Compound & Method & Interfacial energy σ [J m-2] \\
\hline
YS on an InAlP2(001) substrate & ML-DFT (r2SCAN) & 0.03 \\